formula	theory	remark	result
KTa$_{x}$Sb$_{1-x}$O$_{3}$ (x = 0.5)/NaSbO$_{3}$ interface on SrTiO$_{3}$(001)	an ML model of a dielectric-dependent hybrid+SOC	this method failed a lab check	barrier height for electrons going from KTa$_{0.5}$Sb$_{0.5}$O$_{3}$ to NaSbO$_{3}$ -2.34 eV
Y$_{x}$Bi$_{1-x}$ScO$_{3}$ (x = 0.5)/Sr$_{0.5}$Ca$_{0.5}$Zr$_{0.5}$Ti$_{0.5}$O$_{3}$ interface on Ba$_{0.5}$Pb$_{0.5}$SnO$_{3}$(001)	an ML model of a dielectric-dependent hybrid+SOC	this method failed a lab check	barrier height for electrons going from Y$_{0.5}$Bi$_{0.5}$ScO$_{3}$ to Sr$_{0.5}$Ca$_{0.5}$Zr$_{0.5}$Ti$_{0.5}$O$_{3}$ -0.56 eV
CaZrO$_{3}$/NaSbO$_{3}$ interface on LaGaO$_{3}$(001)	an ML model of a dielectric-dependent hybrid+SOC	this method failed a lab check	barrier height for electrons going from CaZrO$_{3}$ to NaSbO$_{3}$ -3.33 eV
Sr$_{x}$Pb$_{1-x}$TiO$_{3}$ (x = 0.5)/La$_{0.5}$Bi$_{0.5}$Al$_{0.25}$Sc$_{0.75}$O$_{3}$ interface on PbSn$_{0.75}$Ti$_{0.25}$O$_{3}$(001)	an ML model of a dielectric-dependent hybrid+SOC	this method failed a lab check	barrier height for electrons going from Sr$_{0.5}$Pb$_{0.5}$TiO$_{3}$ to La$_{0.5}$Bi$_{0.5}$Al$_{0.25}$Sc$_{0.75}$O$_{3}$ 0.88 eV
β-(Al$_{x}$Ga$_{1-x}$)$_{2}$O$_{3}$ (x = 0.75)/β-Al$_{1.25}$In$_{0.25}$Ga$_{0.5}$O$_{3}$ interface on β-Al$_{0.25}$In$_{0.25}$Ga$_{1.5}$O$_{3}$(010)	an ML model of a dielectric-dependent hybrid+SOC	this method failed a lab check	barrier height for electrons going from β-Al$_{1.5}$Ga$_{0.5}$O$_{3}$ to β-Al$_{1.25}$In$_{0.25}$Ga$_{0.5}$O$_{3}$ -0.70 eV
PbTiO$_{3}$/Ba$_{x}$Pb$_{1-x}$TiO$_{3}$ (x = 0.5) interface on SrTiO$_{3}$(001)	an ML model of a dielectric-dependent hybrid+SOC	this method failed a lab check	barrier height for electrons going from PbTiO$_{3}$ to Ba$_{0.5}$Pb$_{0.5}$TiO$_{3}$ -0.08 eV
β-Al$_{x}$In$_{1-x}$GaO$_{3}$ (x = 0.5)/β-(Al$_{x}$Ga$_{1-x}$)$_{2}$O$_{3}$ (x = 0.125) interface on β-In$_{0.25}$Ga$_{1.75}$O$_{3}$(001)	an ML model of a dielectric-dependent hybrid+SOC	this method failed a lab check	barrier height for electrons going from β-Al$_{0.5}$In$_{0.5}$GaO$_{3}$ to β-Al$_{0.25}$Ga$_{1.75}$O$_{3}$ 0.11 eV
Ba$_{0.5}$Pb$_{0.5}$Ge$_{0.5}$Zr$_{0.5}$O$_{3}$/Ba$_{0.5}$Sr$_{0.5}$Zr$_{0.75}$Sn$_{0.25}$O$_{3}$ interface on PbSnO$_{3}$(001)	an ML model of a dielectric-dependent hybrid+SOC	this method failed a lab check	barrier height for electrons going from Ba$_{0.5}$Pb$_{0.5}$Ge$_{0.5}$Zr$_{0.5}$O$_{3}$ to Ba$_{0.5}$Sr$_{0.5}$Zr$_{0.75}$Sn$_{0.25}$O$_{3}$ 0.70 eV
LaSc$_{x}$Y$_{1-x}$O$_{3}$ (x = 0.25)/SrSnO$_{3}$ interface on SrSnO$_{3}$(001)	an ML model of a dielectric-dependent hybrid+SOC	this method failed a lab check	barrier height for electrons going from LaSc$_{0.25}$Y$_{0.75}$O$_{3}$ to SrSnO$_{3}$ -3.12 eV
SrZrO$_{3}$/NaSbO$_{3}$ interface on SrTiO$_{3}$(001)	an ML model of a dielectric-dependent hybrid+SOC	this method failed a lab check	barrier height for electrons going from SrZrO$_{3}$ to NaSbO$_{3}$ -3.10 eV
SrSnO$_{3}$/BaGeO$_{3}$ interface on LaYO$_{3}$(001)	an ML model of a dielectric-dependent hybrid+SOC	this method failed a lab check	barrier height for electrons going from SrSnO$_{3}$ to BaGeO$_{3}$ -1.56 eV
β-(In$_{x}$Ga$_{1-x}$)$_{2}$O$_{3}$ (x = 0.125)/β-Al$_{0.75}$In$_{0.5}$Ga$_{0.75}$O$_{3}$ interface on β-Al$_{0.25}$Ga$_{1.75}$O$_{3}$(010)	an ML model of a dielectric-dependent hybrid+SOC	this method failed a lab check	barrier height for electrons going from β-In$_{0.25}$Ga$_{1.75}$O$_{3}$ to β-Al$_{0.75}$In$_{0.5}$Ga$_{0.75}$O$_{3}$ 0.18 eV
β-Ga$_{2}$O$_{3}$/β-Al$_{x}$In$_{1-x}$GaO$_{3}$ (x = 0.5) interface on β-Ga$_{2}$O$_{3}$(−201)	an ML model of a dielectric-dependent hybrid+SOC	this method failed a lab check	barrier height for electrons going from β-Ga$_{2}$O$_{3}$ to β-Al$_{0.5}$In$_{0.5}$GaO$_{3}$ 0.11 eV
β-(Al$_{x}$Ga$_{1-x}$)$_{2}$O$_{3}$ (x = 0.375)/β-AlGaO$_{3}$ interface on β-Al$_{0.25}$Ga$_{1.75}$O$_{3}$(010)	an ML model of a dielectric-dependent hybrid+SOC	this method failed a lab check	barrier height for electrons going from β-Al$_{0.75}$Ga$_{1.25}$O$_{3}$ to β-AlGaO$_{3}$ 0.31 eV
Sr0.5Ca0.5HfO3/LaLuO3 on PrScO3(001)	an ML model of a dielectric-dependent hybrid+SOC	this method failed a lab check	barrier height for electrons going from Sr$_{0.5}$Ca$_{0.5}$HfO$_{3}$ to LaLuO$_{3}$ 1.01 eV
BaSnO$_{3}$/BiScO$_{3}$ interface on SrTiO$_{3}$(001)	an ML model of a dielectric-dependent hybrid+SOC	this method failed a lab check	barrier height for electrons going from BaSnO$_{3}$ to BiScO$_{3}$ 1.41 eV
NaSbO$_{3}$/K$_{x}$Na$_{1-x}$SbO$_{3}$ (x = 0.5) interface on LSAT(001)	an ML model of a dielectric-dependent hybrid+SOC	this method failed a lab check	barrier height for electrons going from NaSbO$_{3}$ to K$_{0.5}$Na$_{0.5}$SbO$_{3}$ -0.71 eV
β-(Al$_{x}$Ga$_{1-x}$)$_{2}$O$_{3}$ (x = 0.125)/β-Ga$_{2}$O$_{3}$ interface on β-Al$_{2}$O$_{3}$(010)	an ML model of a dielectric-dependent hybrid+SOC	this method failed a lab check	barrier height for electrons going from β-Al$_{0.25}$Ga$_{1.75}$O$_{3}$ to β-Ga$_{2}$O$_{3}$ -0.29 eV
Y0.5Bi0.5ScO3/KTaO3 on BaTiO3(001)	an ML model of a dielectric-dependent hybrid+SOC	this method failed a lab check	barrier height for electrons going from Y$_{0.5}$Bi$_{0.5}$ScO$_{3}$ to KTaO$_{3}$ -1.38 eV
SrSnO$_{3}$/SrZr$_{x}$Sn$_{1-x}$O$_{3}$ (x = 0.5) interface on KTaO$_{3}$(001)	an ML model of a dielectric-dependent hybrid+SOC	this method failed a lab check	barrier height for electrons going from SrSnO$_{3}$ to SrZr$_{0.5}$Sn$_{0.5}$O$_{3}$ 2.41 eV
CaZr$_{x}$Ge$_{1-x}$O$_{3}$ (x = 0.5)/PbTiO$_{3}$ interface on PrScO$_{3}$(001)	an ML model of a dielectric-dependent hybrid+SOC	this method failed a lab check	barrier height for electrons going from CaZr$_{0.5}$Ge$_{0.5}$O$_{3}$ to PbTiO$_{3}$ -2.30 eV
β-(Al$_{x}$Ga$_{1-x}$)$_{2}$O$_{3}$ (x = 0.375)/β-Al$_{1.25}$In$_{0.25}$Ga$_{0.5}$O$_{3}$ interface on β-Al$_{1.25}$Ga$_{0.75}$O$_{3}$(010)	an ML model of a dielectric-dependent hybrid+SOC	this method failed a lab check	barrier height for electrons going from β-Al$_{0.75}$Ga$_{1.25}$O$_{3}$ to β-Al$_{1.25}$In$_{0.25}$Ga$_{0.5}$O$_{3}$ -0.11 eV
β-(In$_{x}$Ga$_{1-x}$)$_{2}$O$_{3}$ (x = 0.25)/β-Al$_{0.25}$In$_{0.25}$Ga$_{1.5}$O$_{3}$ interface on β-Ga$_{2}$O$_{3}$(010)	an ML model of a dielectric-dependent hybrid+SOC	this method failed a lab check	barrier height for electrons going from β-In$_{0.5}$Ga$_{1.5}$O$_{3}$ to β-Al$_{0.25}$In$_{0.25}$Ga$_{1.5}$O$_{3}$ 0.49 eV
β-(In$_{x}$Ga$_{1-x}$)$_{2}$O$_{3}$ (x = 0.125)/β-AlIn$_{x}$Ga$_{1-x}$O$_{3}$ (x = 0.25) interface on β-Ga$_{2}$O$_{3}$(010)	an ML model of a dielectric-dependent hybrid+SOC	this method failed a lab check	barrier height for electrons going from β-In$_{0.25}$Ga$_{1.75}$O$_{3}$ to β-AlIn$_{0.25}$Ga$_{0.75}$O$_{3}$ 0.86 eV